Within ML-r2SCAN meta-GGA, Sc3H4Br5 (space group No. 155) is found to have a r2SCAN gap without the coupling of 2.33 eV.

Within ML-r2SCAN meta-GGA, TiTaCo2Bi2 (space group No. 31) is found to have a r2SCAN gap without the coupling of 0.37 eV.

PaTaN2O2 (space group Pbcm) was studied in ML-r2SCAN meta-GGA, where its r2SCAN gap without the coupling equals 1.83 eV.

K3RbFe4Ge4O16 (space group No. 33) was studied in ML-r2SCAN meta-GGA, where its r2SCAN gap without the coupling equals 2.85 eV.